Machine-learning estimates, not calculations

According to ML-predicted HSE06, the sulfur–fluorine complex (S_O–F_O) in rutile SnO2 [P42/mnm, No. 136] has a binding energy (positive if they attract) (F_O(+1) + S_O(+6) → F_O–S_O(+7)) of -1.29 eV.

At the estimated HSE06 level, the oxygen–iron complex (O_N–Fe_Al) in AlN shows a binding energy (positive if they attract) (Fe_Al(0) + O_N(+1) → Fe_Al–O_N(+1)) of 0.14 eV.

At the surrogate HSE06 level, the strontium–silver complex (Sr_Hf–Ag_Zr) in HfZrO4 [Pc, No. 7] (ordered alloy) shows a binding energy (positive if they attract) (Ag_Zr(-2) + Sr_Hf(-2) → Ag_Zr–Sr_Hf(-4)) of -0.24 eV.

At the estimated HSE06 level, the manganese–tin complex (Mn_i–Sn_Hf) in monoclinic HfO2 [P21/c, No. 14] shows a binding energy (positive if they attract) (Sn_Hf(0) + Mn_i(0) → Sn_Hf–Mn_i(0)) of 0.28 eV.

At the estimated HSE06 level, Ag on Si's site next to Te on Si's site in diamond cubic Si [Fd-3m] (remark: shallow levels aren't counted) shows a transition level above valence band (0/-1) of 0.91 eV.

At the ML-estimated HSE06 level, the potassium–carbon complex (K_Ga–C_Ga) in CuAu-type InGaAs2 (ordered alloy) shows a binding energy (positive if they attract) (C_Ga(+1) + K_Ga(0) → C_Ga–K_Ga(+1)) of 0.9 eV.

At the estimated HSE06 level, the oxygen–tin complex (O_i–Sn_Si) in 4H-SiC shows a binding energy (positive if they attract) (Fermi level at the valence band's top) of -0.1 eV.

At the estimated HSE06 level, the lanthanum–cadmium complex (La_Ga–Cd_Zn) in InGaZnO4 [P2/m, No. 10] (ordered alloy) shows a binding energy (positive if they attract) (Fermi level at the valence band's top) of -0.11 eV.

At the ML-HSE06 level, the tin–lithium complex (Sn_Al–Li_Al) in corundum (Al2O3) shows a binding energy (positive if they attract) (between neutral defects) of 5.56 eV.

At the ML-estimated HSE06 level, the hafnium–germanium complex (Hf_Ga–Ge_Ga) in GaN shows a binding energy (positive if they attract) (Ge_Ga(+1) + Hf_Ga(+1) + 2 e⁻ → Ge_Ga–Hf_Ga(0)) of -0.43 eV.